Estimates, from a fitted model

Each compound, then its ML-estimated θ_D [K]
HgSi2S5 = 200
NbMnSb = 311
HoInBi (space group P-62m) = 167
Co2Fe0.32Cr0.68Si = 494
Sr2CoBiO6 (space group No. 14) = 366
TiPtP = 329
Ir7H8S4 = 265
Re0.9Mo0.1 = 381
ZrP1.85S0.15 = 490
YGe6V6 = 520
InSnTe3 = 150
SrGeSb = 226
SrPdPt = 228
RbZnBi = 159
MnNb4Zn8 = 370
Ce2Mg3In5 = 214
Cs3Cu2SbO6 = 227
LuCo10Ga2 = 348
CoGe2 = 397
HgS2 = 187
RuAgPdPt = 276
NiO3 = 505
NaH5Al3PAs2O4 = 336
Hf4AlCo2Sn6 = 297
Ta0.08V0.92 = 347
Al3PdSi7 = 495
PdSiSb = 291
LuAu2 = 219
MnTi8B2H3O3Br4 (space group No. 2) = 376
Al3Te6Si2 = 194
HfAsSe = 311
CaCo3As3 = 320